Task: estimate the ML-r2SCAN meta-GGA result for the a-SiO2/Ga3Al interface (remark: a learned potential made the glass).
Answer: unrelaxed work of separation 0.35 J/m²

Q: What does ML-r2SCAN meta-GGA give for the a-SiO2/Sr3Y interface (remark: a learned potential made the glass)?
A: The unrelaxed work of separation is 3.30 J/m².

Q: What does ML-r2SCAN meta-GGA give for the a-HfO2/crystalline CaHf interface (remark: a learned potential made the glass)?
A: The unrelaxed work of separation is 3.51 J/m².

Task: estimate the ML-r2SCAN meta-GGA result for the a-ZrO2/V3Y interface (remark: a learned potential made the glass).
Answer: unrelaxed work of separation 4.02 J/m²

Task: estimate the ML-r2SCAN meta-GGA result for the a-HfSiO4/AlMo interface (remark: a learned potential made the glass).
Answer: unrelaxed work of separation 1.15 J/m²

Task: estimate the ML-r2SCAN meta-GGA result for the a-HfO2/Lu3Ir interface (remark: a learned potential made the glass).
Answer: unrelaxed work of separation 3.57 J/m²

Task: estimate the ML-r2SCAN meta-GGA result for the a-HfO2/BaTi interface (remark: a learned potential made the glass).
Answer: unrelaxed work of separation 2.63 J/m²

Task: estimate the ML-r2SCAN meta-GGA result for Ti3Rh on amorphous ZrO2 with 4.5 O/nm² between them (remark: a learned potential made the glass).
Answer: unrelaxed work of separation 4.21 J/m²